Surrogate-model predictions

monoclinic HfO2, complex of In at a Hf site and a Fe atom at an interstitial site
functional: estimated HSE06
binding energy (positive if they attract) (In_Hf(-1) + Fe_i(-1) → In_Hf–Fe_i(-2)): 0.19 eV